{"formula": "Pb(CO3)2", "sg": "Pa-3", "case": "(111)-oriented surface, from the bulk band edges", "xc": "ML-HSE06 hybrid DFT", "IP [eV]": 9.24}
{"formula": "La2IrTa3O12", "sg": "P-31m", "xc": "ML-PBEsol+U", "remark": "without LO-TO splitting", "highest phonon wavenumber at q = 0 (without LO–TO splitting) [1/cm]": 812}
{"formula": "TaSi15B8P8", "sg": "C2", "case": "(101) surface", "xc": "ML-r2SCAN+rVV10", "IP [eV]": 5.08}
{"formula": "SrTiO3/PbZr0.5Sn0.5O3 interface on a (001) PbHf0.75Ti0.25O3 substrate", "xc": "an ML model of a dielectric-dependent hybrid+SOC", "remark": "this method failed a lab check", "electron barrier from SrTiO3 into PbZr0.5Sn0.5O3 [eV]": 0.48}
{"formula": "SiAlTaOx glass (Si:Al:Ta = 53:40:7)", "xc": "ML-r2SCAN meta-GGA", "remark": "a learned potential made the glass", "static relative permittivity": 5.62}
{"formula": "As–Te–Se glass (41 at.% As, 24 at.% Te and 35 at.% Se)", "xc": "ML-r2SCAN+rVV10", "remark": "a learned potential made the glass", "energy of formation ΔE_f [eV per atom]": 0.04}
{"formula": "Zr12UGe4Te19", "sg": "P-62m", "xc": "ML-HSE06 hybrid DFT", "estimated electronic band gap [eV]": 0.00}
{"formula": "Zn4Se3Cl2", "sg": "Pmn21", "xc": "ML-r2SCAN+rVV10", "effective hole mass [m_0]": 0.78}
{"formula": "GaAs0.75P0.1875Sb0.0625/In0.8125Al0.1875As interface on a (001) Si0.75Ge0.25 substrate", "xc": "ML-HSE06+SOC", "remark": "this method failed a lab check", "hole barrier from GaAs0.75P0.1875Sb0.0625 into In0.8125Al0.1875As [eV]": -0.15}
{"formula": "Na2Li2NbSe4", "sg": "Pmmm", "xc": "ML-r2SCAN meta-GGA", "estimated electronic band gap [eV]": 0.07}
{"formula": "monolayer ZrSe3 on NbS2", "xc": "ML-r2SCAN+rVV10 with HSE06 band edges", "remark": "this method failed a lab check", "barrier height Φ_Bn [eV]": 1.13}
{"formula": "Na3MnRh3S8", "sg": "R-3m", "case": "(01-12)-oriented surface, from the bulk band edges", "xc": "ML-r2SCAN+rVV10", "IP [eV]": 5.26}